These calculated values have been blurred a little, so none is exact

Crystal & Symmetry & Case & Functional & Result \\
\hline
GaN (gallium nitride) & - & Mg–Li defect pair ($\mathrm{Mg_{Ga}}$–$\mathrm{Li_{Ga}}$) & approximate HSE06 hybrid DFT & pair binding energy (isolated defects minus complex) for $\mathrm{Li_{Ga}}$[0] + $\mathrm{Mg_{Ga}}$[1−] ⇌ ($\mathrm{Li_{Ga}}$-$\mathrm{Mg_{Ga}}$)[1−] 0.3 eV \\
o-hafnium oxide & Pca2$_1$ & H–H defect pair ($\mathrm{H_{i}}$–$\mathrm{H_{i}}$) & approximate HSE06 hybrid DFT & pair binding energy (isolated defects minus complex) for $\mathrm{H_{i}}$[1−] + $\mathrm{H_{i}}$[1+] ⇌ ($\mathrm{H_{i}}$-$\mathrm{H_{i}}$)[0] 0.09 eV \\